Estimates, from a fitted model

For each compound: ML-estimated highest zone-center phonon frequency [THz]; ML-estimated mean atomic volume [Å³]; ML-estimated Debye temperature [kelvins]
MnSn2I = 5.3 28 170
Pt5O4 = 19 12.6 268
CoAg2PO4F = 32 12.5 269
RbGa5O6 = 22 14.7 383
KAuGe2 = 8.8 27 182
Na8PbO6 = 14 13.7 405
CsRbPdC2 = 54 28 172
Y2Co3 = 7.4 17.5 260
BaMg3Mn4O12 = 21 10.8 537
CrS4Te = 13 21 254
As2Pd3S8 [P-3m1] = 15 22 186
K0.88Ti2.7Fe1.3O8 = 25 12.2 527
S0.15O0.85 = 48 15.7 187
K3AuCl6 = 10.0 29 164
La2Li0.08Cu0.92O4 = 18 13.8 396
Fe0.15Cu0.85Br = 6.1 23 179
Lu2Mo2O7 = 22 11.9 448
B2BaLa2O9Sn = 37 13.5 409
H2P3O8 = 73 11.6 390
Sn7MoSe16 [P-6m2] = 8.0 26 177
Cs3Al4P2O8F9 = 33 14.5 389
KCo2Br5 = 7.7 28 138
Ca2MgTeO6 = 23 11.6 578
Y(KO)3 = 14 20 328
CoNd2O4 = 19 13.1 388
Ba4PdO6 [R-3c] = 15 17.2 297
Na4YFeNi2O7 = 20 11.7 471
Zr2Ge [Fm-3m] = 7.9 19.9 399
NaLi2Al2B3O9 = 41 10.0 603
KFeN = 22 18.5 309
Zn4O3 = 18 12.1 382
TiSrGd [F-43m] = 5.1 32 173